Estimates for ideal, clean interfaces

surrogate r²SCAN+rVV10 run on P63/mmc Hf(0001) on Cmc21 Ge2ON2(110) (remark: this method failed a lab check: work of separation) finished: work of separation = 3.45 J/m²
surrogate r²SCAN+rVV10 run on cubic NbC(100) on tetragonal TiAl(101) finished: work of separation = 2.77 J/m²